Provenance: each value below was estimated by a machine-learned model emulating the named method, and none was calculated or measured. Some random noise has been added.

Q: What is the estimated HSE06 interstitial trapping energy (energy before capture minus energy after, neutral charge states throughout) for F at an interstitial site added to a single Sb2V defect in Ge (Fd-3m)? A: 1.5 eV.
The estimated r2SCAN number for the segregation energy per dopant atom of the amorphous Lu2O3/Ge(001) interface with In occupying one Ge site (remark: an idealized interface; a learned potential made the glass) is about -0.3 eV.
Question: For Ni(001) on fluorite-type CaF2(111) with 0.33 ML of B where the two meet (remark: not checked against measurements), what is the work of separation in estimated r2SCAN? Answer: about 0.5 J/m2.
The estimated r2SCAN interfacial segregation energy (energy at the preferred interface site, taking the semiconductor interior as zero) for an interstitial Pd atom at the Ge(001) face beneath a layer of amorphous SiO2 (remark: an idealized interface; a learned potential made the glass) is -0.3 eV.
Checked the estimated HSE06 pairing energy (isolated neutral defects minus neutral pair, positive if bound) for the 1NN complex of a single N interstitial with interstitial Nb in germanium and got 2.3 eV.
